Approximate values from a learned model for real and hypothetical materials.

1. RuAl(110) on Al2SiO5(101) (andalusite structure): ML-r2SCAN+rVV10 (remark: this method failed a lab check) work of separation 0.93 J/m²
2. amorphous Te64Zn28In8: ML-r2SCAN+rVV10 (remark: a learned potential made the glass) density 5.54 g/cm³
3. amorphous Ta2O5-Al2O3-In2O3 (molar ratio 47:35:18): ML-DFT-r2SCAN (remark: a learned potential made the glass) static dielectric constant 14.0
4. orthorhombic In-Zn compound In2Zn3 in Cmcm, no. 63: ML-DFT-r2SCAN plasma energy in r2SCAN 7.67 eV
5. triclinic PtSb2F12(11-3) slab in P-1, no. 2, from the bulk band edges: ML-r2SCAN+U+rVV10 ionization energy 8.87 eV
6. BaSiO3(001) contacted by TaN(11-20) [P-62m]: ML-r2SCAN+rVV10 with HSE06 band edges (remark: this method failed a lab check) electron barrier 3.18 eV
7. monoclinic NiInF5 (nickel indium fluoride) in C2/c, no. 15: ML-DFT-r2SCAN hole mass 9.0 m_e
8. monoclinic Sc2CuGe2S8 in Cm, no. 8: ML-DFT-r2SCAN electron effective mass 5.8 electron masses
9. trigonal Cs3PbZn2F9 (cesium lead zinc fluoride) in P-3m1, no. 164: ML-DFT-HSE06 electronic permittivity 2.60
10. tetragonal In-Ga-Y compound In9Ga2Y in P4/mmm, no. 123: ML-DFT-r2SCAN formation energy -0.09 eV per atom
11. LiHo3GeS7 in P63: ML-DFT-HSE06 (remark: 4f levels left out) estimated band gap 3.04 eV
12. monoclinic Cs3CeY2Se6 (cesium cerium yttrium selenide) in C2/m, no. 12, oxygen atom occupying a cesium lattice site (O_Cs), Δμ at the growth limit of lowest defect ΔHf: ML-r2SCAN+rVV10 with HSE06 band edges (remark: further charges may be stable) formation energy with Fermi level in mid gap 1.55 eV
13. hexagonal NaCa6YF16 (sodium calcium yttrium fluoride) in P-6m2, no. 187: ML-PBE0 estimated band gap 9.85 eV
14. Ac10V3Bi2O25 in P21: ML-r2SCAN+U hole mass 18.9 m_e
15. tetragonal MgIn2GeN4 in I-42m, no. 121, aluminum atom occupying a germanium lattice site (Al_Ge): an ML model of the study of a defect (r2SCAN, against HSE06's band edges) (remark: further charges may be stable) defect's formation energy in mid-gap, under the growth that favours it 1.26 eV
16. ZnS0.5Te0.5/GaAs on Al0.9375Ga0.0625As(001): ML-HSE06 + SOC (remark: this method failed a lab check) electron barrier from the first layer into the second -0.48 eV
17. Al0.1875Ga0.8125As0.125Sb0.875/In0.5Al0.5As0.625Sb0.375 on InAs(001): ML-HSE06 + SOC (remark: this method failed a lab check) electron barrier from the first layer into the second -0.15 eV
18. Bi2TeO6(010) deposited on BiPO4(10-10): ML-r2SCAN+rVV10 (remark: this method failed a lab check) work of separation 0.99 J/m²
19. tetragonal Ag2FeAlSe4 (silver iron aluminum selenide) in I-4, no. 82, fluorine atom occupying a selenium lattice site (F_Se): ML-DFT-HSE06 (remark: further charges may be stable) transition level above valence band (0/-1) 1.25 eV
20. orthorhombic LaY3V4O16 (lanthanum yttrium vanadium oxide) in C222, no. 21: ML-r2SCAN+U shear modulus 47.9 GPa
21. Fm-3m HfB12(110) on I-42d CuAlTe2(103), fit 4: ML-r2SCAN+rVV10 with HSE06 band edges (remark: this method failed a lab check) electron barrier 1.59 eV
22. tetragonal Sr2LaCu2NbO8(116) slab in I4/mcm, no. 140, from the bulk band edges: ML-DFT-r2SCAN ionization energy 5.23 eV
23. tetragonal HgP2 (mercury phosphide) in P43212, no. 96, vacancy-mediated mercury self-diffusion, ion charge: 2, path: the easiest: ML-HSE06 on a learned potential's paths migration barrier 0.74 eV
24. chalcopyrite MgSnSb2(001) slab: ML-r2SCAN+rVV10 surface energy 0.66 J/m²
25. YScMg6 in P4/mmm: ML-DFT-r2SCAN formation energy -0.06 eV per atom
26. R-3m PtCoO2(0001) on I-42d CuInSe2(101): ML-r2SCAN+rVV10 (remark: this method failed a lab check) work of separation 2.98 J/m²
27. tetragonal BaCo2Ge2 (barium cobalt germanide) in I4/mmm, no. 139, Co–Ge exchange defect, charge: 0: ML-DFT-r2SCAN energy to exchange two nearby atoms 2.57 eV
28. cubic K2ScIO6 in Fm-3m, no. 225: ML-DFT-PBEsol (remark: without LO-TO splitting) highest zone-center phonon 771 cm⁻¹
29. tetragonal Ag2BeSnSe4 (silver beryllium tin selenide) in I-42m, no. 121: ML-HSE06 with spin-orbit coupling where it matters, averaged at 300 K mean hole mass in HSE06 0.58 mₑ
30. amorphous SiO2/HfO2 interface modified by an oxide layer of 75 at.% Be and 25 at.% Nb on a cation basis: ML-DFT-r2SCAN (remark: a learned potential made the glass; this method failed a lab check; the HfO2 is largely crystalline) threshold shift 0.086 V
31. Ca2LaAgSe4 in P2/m, neutral Ag vacancy, Ag-rich: ML-r2SCAN+rVV10 formation energy 0.57 eV
32. Si2GeB6O15 in P3m1: ML-r2SCAN+rVV10 estimated band gap 5.52 eV